At the ML-r²SCAN level, monoclinic SrCaCoN2 [C2/m] (temp. 300 K) shows a lattice component of thermal conductivity (κl) of 6 W m⁻¹ K⁻¹.

At the ML-r²SCAN level, hexagonal Lu2Sc3Ga13CN15 [P63/mmc] (remark: probably metallic, and in good metals electrons carry most of the heat) shows a minimum lattice thermal conductivity of 1.6 W m⁻¹ K⁻¹.

According to ML-r²SCAN, cubic FrCsXe2F14 [P213] has a predicted smallest direct gap including spin–orbit coupling (SOC) of 3.5 eV.

According to ML-r²SCAN, Zr2MnNi2BC4 [P-3m1] has a stiffness matrix element C12 of 140 GPa.

At the ML-r²SCAN level, monoclinic Mg5AlInSi [C2/m] shows a cohesion energy of 2.4 eV/atom.

According to ML-r²SCAN, CaAg2Se2 [P-3m1] has a zero-point energy of 21 meV per atom.

According to ML-r2SCAN+rVV10, Ce5Te5S2 [C2/m] has an absorption cross section per particle volume (C_abs/V) for a small sphere immersed in water, 700 to 1350 nm of 2.4 μm²/μm³.

According to ML-r2SCAN+rVV10 shifted to the HSE06 gap, Fr2RbLuI6 [Fm-3m] has a predicted absorption edge offset above Eg of 0.12 eV.

According to ML-r2SCAN+rVV10, orthorhombic K2MnS3 [Cmce] has a net spin moment of 0.30 μ_B/atom.

At the ML-r²SCAN level, Pt7InSi2 [I4/mmm] shows an imaginary dielectric function ε2 (interband only) at 5 eV of 7.0.

According to ML-r²SCAN, Al11InPd11Rh6 [Pmma] has a product of electrical resistivity ρ and carrier mean free path λ of 17 ×10⁻¹⁶ Ω m².

According to ML-r²SCAN, tetragonal SrAg2In2 [P4/nmm] has a minimum principal-axis bare plasma energy ħω_p,min of 4.2 eV.